None of the values below was calculated or measured; each is a machine-learned estimate of what the named method would yield. Some random noise has been added.

With exchange and correlation described by ML-estimated HSE06, the pair binding energy (energy of the isolated neutral defects minus that of the neutral pair) for one Ti atom in an interstitial position and Fe occupying one Sc site side by side in Sc2O3 is 3.62 eV.
Q: What is the ML-estimated r2SCAN film-substrate work of separation (including relaxation, with the impurity remaining on the surface where it is more stable) for CuAu(101) bonded to ZnF2(110) (rutile structure) with 1.1e15 atoms/cm² of F in between (remark: not checked against measurements)? A: 0.6 J/m².
Property: pair binding energy; system: a complex of Na occupying one Hf site and interstitial vanadium at nearest-neighbour separation in HfSiO4 (remark: all defects neutral); ML-estimated HSE06 value: 9.2 eV.
Result for Cr(110)/Y2O3(110) (bixbyite structure) with 8.8e14 Mn atoms per square centimetre between film and substrate (remark: this method failed a lab check: a work of adhesion's change between two substrates), ML-estimated r2SCAN+rVV10 level, relaxed work of separation (cost per unit area of detaching the film, with the impurity on the more favourable face): about 2.2 J/m².
For the nearest-neighbour configuration of the Sr monovacancy and the Li_i defect in tetragonal SrTiO3 (remark: all defects neutral), the binding energy at the ML-estimated HSE06 level of theory is about 4.67 eV.
Result for a film of Au(111) on SnO2(110) (rutile structure) with B at 14.0 atoms per nm² at the interface (remark: not checked against measurements), ML-estimated r2SCAN level, relaxed interfacial work of separation: 1.50 J/m2.
Within the ML-estimated HSE06 approximation, the binding energy (separated minus paired, all defects neutral) for Sr substituting for Ge and Ni occupying one Ge site in adjacent positions in the SiGe, ordered as zinc blende (the real alloy is random) lattice takes the value about 1.2 eV.
